Within ML-r2SCAN+rVV10, Y4U2HgTe5Se2 (I4mm, No. 107) is found to have a reflectance at 550 nm of 23.8 %.